Machine-learning estimates, not calculations

orthorhombic CuTe (001) covered by CsCl-type LiTl (110) / ML-predicted r²SCAN+rVV10 / work of separation: 0.7 J/m²
rhombohedral Bi (01-12) covered by cubic TiN (100) / ML-predicted r²SCAN+rVV10 / work of separation: 0.77 J/m²
TaN (10-10) [P-62m] covered by fcc Ag (110) / ML-predicted r²SCAN+rVV10 / work of separation: 2.52 J/m²
R-3m PtCoO2(0001) on Fm-3m BaO(100) / ML-predicted r²SCAN+rVV10 (remark: this method failed a lab check: work of separation) / work of separation: 1.76 J/m²
PbO (001) with a CoAl (110) overlayer / ML-predicted r²SCAN+rVV10 (remark: this method failed a lab check: a work of adhesion's change between two substrates) / work of separation: 0.75 J/m²
P-3m1 PtTe2(0001) on Pm-3m LaPb3(111) / ML-predicted r²SCAN+rVV10 / work of separation: 0.84 J/m²
Pm-3m ScPt3(100) on Fm-3m CaS(100) / ML-predicted r²SCAN+rVV10 (remark: this method failed a lab check: work of separation) / work of separation: 1.64 J/m²
P63/mcm Ti5Si3(10-11) on Fd-3m LaPt2(110) / ML-predicted r²SCAN+rVV10 / work of separation: 3.65 J/m²
cubic VH<sub>2</sub> (110) covered by cubic TaC (100) / ML-predicted r²SCAN+rVV10 / work of separation: 2.43 J/m²
tetragonal K<sub>2</sub>PdCl<sub>4</sub> (100) covered by hexagonal Mg (10-10) / ML-predicted r²SCAN+rVV10 (remark: this method failed a lab check: work of separation) / work of separation: 0.69 J/m²
P63/mmc Cd(0001) on Fdd2 Y3Ge5(010) / ML-predicted r²SCAN+rVV10 / work of separation: 1.18 J/m²
Fd-3m Ti2C(111) on Imm2 Cu2GeTe3(101) / ML-predicted r²SCAN+rVV10 / work of separation: 3.05 J/m²
rhombohedral Sr<sub>2</sub>NI (0001) covered by bcc V (100) / ML-predicted r²SCAN+rVV10 (remark: this method failed a lab check: work of separation) / work of separation: 0.41 J/m²
trigonal CaMg<sub>2</sub>As<sub>2</sub> (0001) covered by cubic ScAl<sub>3</sub> (111) / ML-predicted r²SCAN+rVV10 (remark: this method failed a lab check: work of separation) / work of separation: 0.96 J/m²
cubic ZnS (100) covered by monoclinic HfTe<sub>3</sub> (001) / ML-predicted r²SCAN+rVV10 (remark: this method failed a lab check: work of separation) / work of separation: 0.37 J/m²
pyrite-type CuS<sub>2</sub> (110) covered by fcc Pd (110) / ML-predicted r²SCAN+rVV10 / work of separation: 2.79 J/m²
L12 NbRh<sub>3</sub> (100) covered by fcc Pt (111) / ML-predicted r²SCAN+rVV10 / work of separation: 5.32 J/m²
monoclinic Ni<sub>3</sub>Sn<sub>4</sub> (100) covered by orthorhombic Pd<sub>7</sub>Se<sub>4</sub> (110) / ML-predicted r²SCAN+rVV10 / work of separation: 2.98 J/m²
Pm-3n Nb3Au(100) on P63/mmc Ti2InN(0001) / ML-predicted r²SCAN+rVV10 / work of separation: 4.6 J/m²
orthorhombic SrZrO<sub>3</sub> (010) covered by cubic Rb<sub>2</sub>O (111) / ML-predicted r²SCAN+rVV10 / work of separation: 1.35 J/m²
Fd-3m ZrW2(100) on C2/m NbSb2(001) / ML-predicted r²SCAN+rVV10 / work of separation: 3.94 J/m²
I4/mmm NbPd3(101) on F-43m AlAs(110) / ML-predicted r²SCAN+rVV10 (remark: this method failed a lab check: work of separation) / work of separation: 2.69 J/m²
δ-NbN (100) covered by tetragonal Ni<sub>3</sub>P (100) / ML-predicted r²SCAN+rVV10 / work of separation: 3.05 J/m²
cubic Na<sub>2</sub>Se (111) covered by cubic CuI (110) / ML-predicted r²SCAN+rVV10 / work of separation: 0.2 J/m²